Surrogate-model predictions for materials that may not exist

ML-DFT-HSE06 gives Ba2CaEuGe2 [Pnma, orthorhombic] an estimated energy band gap of 0.5 eV.
ML-DFT-HSE06 gives GdTeSeO2F2 [P21, monoclinic] an estimated energy band gap of 2.7 eV.
ML-HSEsol gives Sr7BeTi8Te8O48 [P312] an estimated energy band gap of 4.3 eV.
ML-DFT-HSE06 predicts that CsPb2MgCl8 [P-1, triclinic] has an estimated energy band gap of 0.2 eV.
ML-DD-RSH-CAM predicts that ScTm3O6 [Ia-3] (remark: 4f levels left out) has an estimated energy band gap of 7.0 eV.
ML-DFT-HSE06 predicts that BaLaAgTe2S [Cmcm, orthorhombic] has an estimated energy band gap of 1.6 eV.
ML-DFT-HSE06 predicts that BiTi31O64 [Cm, monoclinic] has an estimated energy band gap of 1.7 eV.
ML-DFT-HSE06 predicts that Ta2Mo13 [Amm2, orthorhombic] has an estimated energy band gap of 0.0 eV.